At the ML model of a dielectric-dependent hybrid with spin–orbit coupling level, the Sr0.5Ca0.5HfO3/PbSn0.5Ti0.5O3 interface, (001) orientation, at the in-plane lattice constant of Ba0.5Pb0.5Hf0.75Sn0.25O3 (remark: this method failed a lab check) shows a valence band lineup (first layer measured from the second layer) of -1.17 eV.

According to an ML model of a dielectric-dependent hybrid with spin–orbit coupling, the β-AlGaO3/β-Al1.5Ga0.5O3 interface, (001) orientation, at the in-plane lattice constant of β-Al0.5Ga1.5O3 (remark: this method failed a lab check) has a valence band lineup (first layer measured from the second layer) of 0.17 eV.

At the ML model of a dielectric-dependent hybrid with spin–orbit coupling level, the Ba0.5Pb0.5Zr0.5Hf0.5O3/LaInO3 interface, (001) orientation, at the in-plane lattice constant of LaInO3 (remark: this method failed a lab check) shows a valence band lineup (first layer measured from the second layer) of 0.31 eV.

According to an ML model of a dielectric-dependent hybrid with spin–orbit coupling, β-Ga2O3/β-Al1.5Ga0.5O3 on β-Ga2O3(010) (remark: this method failed a lab check) has a valence band lineup (first layer measured from the second layer) of 0.13 eV.